Estimates for ideal, clean interfaces

## Ga4GeO8(20-1)/InSb(111)A junction
surrogate r2SCAN+rVV10 results
work of separation: 0.6 J/m²

## P42/mnm GeO2(110) on Pn-3m Cu2O(110)
surrogate r2SCAN+rVV10 results
work of separation: 1.1 J/m²

## Pd(111)/cubic CdSe(111)A junction
surrogate r2SCAN+rVV10 results
remark: this method failed a lab check: work of separation
work of separation: 1.8 J/m²

## Pt3Sn(111) on SnO2(100) (rutile structure)
surrogate r2SCAN+rVV10 results
remark: this method failed a lab check: a work of adhesion's change between two substrates
work of separation: 1.3 J/m²

## Ti2AlN(0001)/YPd3(111) junction
surrogate r2SCAN+rVV10 results
work of separation: 4.5 J/m²

## In(101)/WSi-terminated W5Si3(110) interface
surrogate r2SCAN+rVV10 results
remark: this method has passed no lab check, and failed one on pairs that react
work of separation: 2.5 J/m²

## Hf2S(0001)/SrZn2P2(0001) junction
surrogate r2SCAN+rVV10 results
remark: this method failed a lab check: work of separation
work of separation: 2.6 J/m²

## Hf3Ge2(111)/MgGeP2(110) junction
surrogate r2SCAN+rVV10 results
remark: this method failed a lab check: work of separation
work of separation: 2.8 J/m²

## LuIr2(111)/PdSb2(111) junction
surrogate r2SCAN+rVV10 results
work of separation: 2.9 J/m²

## Sb2Te(0001)/YbSi2(10-11) junction
surrogate r2SCAN+rVV10 results
work of separation: 0.7 J/m²

## HoTe(100)/MgH2(110) junction
surrogate r2SCAN+rVV10 results
remark: this method failed a lab check: work of separation
work of separation: 0.8 J/m²

## P63/mmc Er(10-11) on Fm-3m LaBi(100)
surrogate r2SCAN+rVV10 results
work of separation: 1.7 J/m²

## HoS(100)/ZnSiAs2(100) junction
surrogate r2SCAN+rVV10 results
remark: this method failed a lab check: work of separation
work of separation: 0.9 J/m²

## HfN(100)/KLaTe2(10-14) junction
surrogate r2SCAN+rVV10 results
remark: this method failed a lab check: work of separation
work of separation: 0.8 J/m²

## Co2MnSi(111)/Lu(10-10) junction
surrogate r2SCAN+rVV10 results
work of separation: 4.1 J/m²

## Mg4Nb2O9(0001)/CeO2(111) junction
surrogate r2SCAN+rVV10 results
work of separation: 0.9 J/m²

## RbF(100)/SrF2(110) junction
surrogate r2SCAN+rVV10 results
work of separation: 0.7 J/m²

## K2MgH4(001)/ScAlO3(100) junction
surrogate r2SCAN+rVV10 results
work of separation: 0.7 J/m²

## rhombohedral BaTiO3(11-20)/TlBr(100) junction
surrogate r2SCAN+rVV10 results
work of separation: 0.3 J/m²

## ZrGe(110)/ZnF2(100) junction
surrogate r2SCAN+rVV10 results
remark: this method failed a lab check: work of separation
work of separation: 1.3 J/m²

## LaCuO3(01-12)/VRh3(100) junction
surrogate r2SCAN+rVV10 results
work of separation: 5.3 J/m²

## PdSi(101)/Ba3As14(011) junction
surrogate r2SCAN+rVV10 results
remark: this method failed a lab check: work of separation
work of separation: 0.6 J/m²

## PrH2(110)/CaNb2O6(100) junction
surrogate r2SCAN+rVV10 results
remark: this method failed a lab check: work of separation
work of separation: 1.1 J/m²

## NdCd(100)/SrMg2As2(0001) junction
surrogate r2SCAN+rVV10 results
remark: this method failed a lab check: work of separation
work of separation: 1.3 J/m²

## 1T'-MoTe2(001)/MgB2(10-10) junction
surrogate r2SCAN+rVV10 results
work of separation: 1.3 J/m²

## SrNbO3(010)/bcc W(100) junction
surrogate r2SCAN+rVV10 results
work of separation: 3.2 J/m²

## Sc(0001) on PbWO4(001) (scheelite structure)
surrogate r2SCAN+rVV10 results
remark: this method failed a lab check: a work of adhesion's change between two substrates
work of separation: 2.7 J/m²

## SrMg2N2(0001)/AlN(0001)B junction
surrogate r2SCAN+rVV10 results
work of separation: 3.3 J/m²

## MoSi2(101)/BeO2H2(101) junction
surrogate r2SCAN+rVV10 results
remark: this method failed a lab check: work of separation
work of separation: 0.8 J/m²

## ScTaO4(110)/LiI(110) junction
surrogate r2SCAN+rVV10 results
work of separation: 0.5 J/m²

## Ru(10-10)/CaMoO4(101) junction
surrogate r2SCAN+rVV10 results
remark: this method failed a lab check: work of separation
work of separation: 1.2 J/m²

## K2Pt(110)/cubic CuI(110) junction
surrogate r2SCAN+rVV10 results
work of separation: 0.7 J/m²